Estimates for ideal, clean interfaces

Fd-3m ZnAl2S4(100) on F-43m BAs(100) was studied in ML-r2SCAN+rVV10, where its work of separation W<sub>sep</sub> equals 1.71 J/m2.